Surrogate-model predictions

Within ML-HSE06, Mn on Hf's site next to interstitial Ni in monoclinic HfO2 (remark: shallow levels aren't counted) is found to have a position of the +4/+3 level above the VBM of 0.28 eV.
The nearest-neighbour configuration of substitutional P on the Si site and the Fe interstitial in Si-I was studied in ML-HSE06, where its energy released by the reaction P_Si(+1) + Fe_i(+1) → P_Si–Fe_i(+2) equals -0.47 eV.